Estimates for ideal, clean interfaces

Compound & Theory & Remark & Work of separation per unit area [J/m²] \\
\hline
Pmmn Cu$_{3}$Ge(100) grown on I$\bar{4}$2d CuBSe$_{2}$(103) & ML-predicted r2SCAN+rVV10 & this method failed a lab check: work of separation & 1.17 \\